Rough figures, taken from calculations and perturbed at random

Calculations on Ga_Hf–Al_Hf in ordered Hf₀.₅Zr₀.₅O₂ (Pc, #7) (ordered arrangement of the alloy atoms) with approximate DFT-HSE06 (remark: some electrons of Al_Hf–Ga_Hf(-4) may be the host's own; Al_Hf–Ga_Hf(-4) may not be converged) yield a (2-/4-) defect level above the top of the valence band of 5.48 eV.
Calculations on V_Hf–Ti_Hf in polar orthorhombic hafnia (Pca2₁, #29) with approximate DFT-HSE06 (remark: Ti_Hf–v_Hf(-4) may not be converged; Ti_Hf–v_Hf can rearrange into a lower defect) yield a (2-/4-) defect level above the top of the valence band of 1.54 eV.